Output of a DFT surrogate for known or invented materials:

We ran ML-r²SCAN on Ca₄Zn₃F₁₄ (space group P-62m) and found that its electron band mass is 0.60 m0.
We ran ML-r²SCAN on ZrFeNi₂Ir (space group Cm) and found that its predicted band-gap energy is 0.00 eV.
We ran ML-r2SCAN+rVV10 on Cs₂ClF (space group P4/nmm) and found that its electron band mass is 0.45 m0.
We ran ML-r²SCAN on Nb3InNi2Ir3Au2 (space group Imma) and found that its predicted band-gap energy is 0.00 eV.
We ran ML-HSEsol on ordered Ga₀.₇₅Al₀.₂₅P (space group P-43m) (remark: without LO-TO splitting) and found that its highest Γ-point phonon frequency is 441 1/cm.
We ran ML-r²SCAN on TiPdRh (space group P4/nmm) and found that its ΔHf is -0.70 eV/atom.
We ran ML-r2SCAN+rVV10 on the body-centered cubic Na (110)/tetragonal Mo₃B₂ (110) interface, fit 3 (remark: this method failed a lab check) and found that its work of separation is 1.58 J m⁻².
When In0.25Ga0.75As0.6875Sb0.3125/InAs on GaSb(001) is calculated with ML-HSE06 with spin–orbit coupling (remark: this method failed a lab check), the ΔEv (In₀.₂₅Ga₀.₇₅As₀.₆₈₇₅Sb₀.₃₁₂₅ relative to InAs) is 0.39 eV.